compound & method & remark & elastic modulus (E) [GPa] \\
\hline
Sn$_{0.54}$Ga$_{0.36}$Al$_{0.1}$O$_{1.77}$ glass & ML-r2SCAN+rVV10 & a learned potential made the glass & 133 \\